Within ML-r²SCAN, monoclinic Cs4Hf8As3P9O48 (Cc, #9) is found to have a static relative permittivity of 10.0.

Within ML-r²SCAN, tetragonal KAgH2 (I4/mcm, #140) is found to have an E_f of -0.10 eV atom⁻¹.

tetragonal BaSr3CrTe3O12 (P4/mmm, #123) was studied in ML-r2SCAN+U, where its E_f equals -2.23 eV atom⁻¹.

tetragonal SrV4Mn8 (I4/mmm, #139) was studied in ML-r²SCAN, where its predicted bandgap equals 0.00 eV.

In0.6875Al0.3125P/Si0.6875Ge0.28125Sn0.03125 grown on Ge(001) was studied in ML-HSE06+SOC (remark: this method failed a lab check), where its hole barrier from In0.6875Al0.3125P into Si0.6875Ge0.28125Sn0.03125 equals -0.62 eV.

Within ML-PBEsol+SOC, LaCs (Fm-3m) is found to have an intrinsic resistivity at 300 K of 62 μΩ-cm.

orthorhombic SrAs4O11 (Cmcm, #63) was studied in ML-r²SCAN, where its shear modulus of elasticity equals 77 GPa.

Within ML-r2SCAN+rVV10, triclinic C10H11NTe (P-1, #2) is found to have a valence-band hole effective mass of 4.4 m_e.

glassy B-Co-Fe-N (32 at.% Co, 28 at.% Fe and 5 at.% N, balance B) was studied in ML-r²SCAN (remark: a learned potential made the glass; the modulus is about 15% above a fully relaxed glass's), where its E equals 213 GPa.

SrPa2O6 (P1) was studied in ML-r2SCAN+U, where its valence-band hole effective mass equals 2.41 m_e.

Within ML-r2SCAN+rVV10, glassy hafnium scandium silicon lanthanum oxide (Hf0.48Sc0.31Si0.15La0.06O1.815) (remark: a learned potential made the glass) is found to have an E of 126 GPa.

Within ML-r²SCAN, orthorhombic Hf3Zn4Pt (Pmmm, #47) is found to have a Drude plasma frequency of 3.65 eV.

Within ML-r2SCAN+U, orthorhombic Ni4TiGeO8 (Immm, #71) is found to have an electron effective mass of 1.59 m_e.

MgPt on top of amorphous ZrO2 was studied in ML-r²SCAN (remark: a learned potential made the glass), where its unrelaxed Wad equals 2.23 J/m^2.

glassy aluminum titanium hafnium oxide (Al0.81Ti0.13Hf0.06O1.595) was studied in ML-r2SCAN+rVV10 (remark: a learned potential made the glass), where its energy of formation ΔEf equals -3.28 eV atom⁻¹.

Within ML-r²SCAN, cubic CuCo2Se4 (Fd-3m, #227) is found to have a predicted bandgap of 0.00 eV.